Approximate values from a learned model for known or invented materials (not first-principles results).

ML-r2SCAN meta-GGA gives NiZn on Ge(001) an areal energy density of the interface of 0.8 J m-2.
ML-r2SCAN meta-GGA gives Y4IrAl12 (space group Im-3m) a bulk elastic modulus of 92 GPa.
an ML model of a dielectric-dependent hybrid+SOC gives the junction between bismuth scandate and calcium stannate, coherently strained to (001)-oriented BiAl0.25Sc0.75O3 (remark: this method failed a lab check) a valence band step from CaSnO$_3$ to BiScO$_3$ of 1.7 eV.
ML-r2SCAN with HSE06 band edges predicts that a vacant oxygen site (VO) in sodium tantalum niobium oxide Na$_8$TaNb$_7$O$_{24}$ (space group R3, rhombohedral) (defect formation energy minimized over growth conditions) (remark: further charges may be stable) has a defect formation enthalpy with the Fermi energy at midgap of -1.1 eV.
ML-r2SCAN+rVV10 with HSE06 band edges predicts that the 1L PbI$_2$/Pt(100) interface (remark: this method failed a lab check) has an electron barrier height of 0.9 eV.
ML-RPBE gives the (10-12) facet of zirconium titanium carbide Zr$_2$TiC$_3$ (space group P-3m1, trigonal) an O adsorption energy (RPBE) of -0.2 eV.
ML-r2SCAN+rVV10 gives KLiN$_2$H$_4$ (space group Pnma, orthorhombic) (remark: without LO-TO splitting) a highest optical phonon frequency at Γ of 3537 cm^-1.
ML-r2SCAN+U predicts that RuAl2ZrO6 (space group R3) has an estimated bandgap energy of 2.3 eV.